Task: estimate the ML-r2SCAN with HSE06 band edges result for the point defect Zr_Bi in Bi25GaO39 (space group P1) (in the growth that favours it most) (remark: further charges may be stable).
Answer: defect formation enthalpy with the Fermi energy at midgap 0.49 eV

Task: estimate the ML-r2SCAN with HSE06 band edges result for the point defect Li_i in BiAl2O5 (space group P3) (in the growth that favours it most) (remark: further charges may be stable).
Answer: defect formation enthalpy with the Fermi energy at midgap 1.02 eV

Q: What does an ML model of the study of a defect (r2SCAN, against HSE06's band edges) give for the point defect Mg_Y in YF3 (space group Pnma) (remark: further charges may be stable)?
A: The defect formation energy at mid-gap under the most favorable growth conditions is -1.07 eV.

Q: What does ML-r2SCAN with HSE06 band edges give for the point defect La_Ba in Ba3Al10GeO20 (space group C2/m) (in the growth that favours it most) (remark: further charges may be stable)?
A: The defect formation enthalpy with the Fermi energy at midgap is 0.01 eV.

Task: estimate the ML-r2SCAN with HSE06 band edges result for substitutional Zn on the B site in B1 Ge1 Li1 O4 (space group I4̄, no. 82) (at the defect's most favorable μ limit) (remark: further charges may be stable).
Answer: defect formation enthalpy with the Fermi energy at midgap 1.40 eV

Task: estimate the ML-r2SCAN with HSE06 band edges result for the point defect Sb_Te in In6TeO12 (space group R-3) (in the growth that favours it most) (remark: further charges may be stable).
Answer: defect formation enthalpy with the Fermi energy at midgap 1.32 eV

Q: What does ML-r2SCAN+rVV10 with HSE06 band edges give for the point defect Al_Si in SiS2 (space group P21/c) (in the growth that favours it most) (remark: further charges may be stable)?
A: The defect formation enthalpy with the Fermi energy at midgap is 0.19 eV.

Task: estimate the ML-r2SCAN+rVV10 with HSE06 band edges result for the point defect Sn_Bi in Y3Au3Bi4 (space group I-43d) (in the growth that favours it most) (remark: further charges may be stable).
Answer: defect formation enthalpy with the Fermi energy at midgap 0.26 eV

Task: estimate the ML model of the study of a defect (r2SCAN+rVV10, against HSE06's band edges) result for the point defect Zn_i in ZnAs2 (space group I4122) (remark: further charges may be stable).
Answer: defect formation energy at mid-gap under the most favorable growth conditions 1.12 eV

Task: estimate the ML-r2SCAN with HSE06 band edges result for the point defect Ga_Sb in ordered Ga0.875Al0.125Sb0.5As0.5 (space group Pm) (in the growth that favours it most) (remark: further charges may be stable).
Answer: defect formation enthalpy with the Fermi energy at midgap 0.63 eV

Task: estimate the ML-r2SCAN+rVV10 with HSE06 band edges result for the point defect In_Al in ordered In0.875Al0.125Sb (space group F-43m) (in the growth that favours it most) (remark: further charges may be stable).
Answer: defect formation enthalpy with the Fermi energy at midgap -0.08 eV

Q: What does ML-r2SCAN with HSE06 band edges give for Bi vacancy in CaBiAlO4 (space group Cmcm) (in the growth that favours it most) (remark: further charges may be stable)?
A: The defect formation enthalpy with the Fermi energy at midgap is 2.05 eV.

Task: estimate the ML model of the study of a defect (r2SCAN+rVV10, against HSE06's band edges) result for the point defect H_i in LaHg3Te2O7 (space group P-3m1) (remark: further charges may be stable).
Answer: defect formation energy at mid-gap under the most favorable growth conditions 0.45 eV

Task: estimate the ML model of the study of a defect (r2SCAN, against HSE06's band edges) result for the point defect Sn_In in ordered In0.5Al0.5N (space group Pna21) (remark: further charges may be stable).
Answer: defect formation energy at mid-gap under the most favorable growth conditions -0.36 eV

Task: estimate the ML model of the study of a defect (r2SCAN, against HSE06's band edges, with one trapped carrier's self-interaction removed) result for the point defect Ir_O in CuAlO2 (space group R-3m) (remark: further charges may be stable).
Answer: defect formation energy at mid-gap under the most favorable growth conditions 6.79 eV

Task: estimate the ML-r2SCAN with HSE06 band edges result for vanadium incorporated on the Be sublattice in ordered BeTe0.5S0.5 (space group I-42d) (in the growth that favours it most) (remark: further charges may be stable).
Answer: defect formation enthalpy with the Fermi energy at midgap 1.34 eV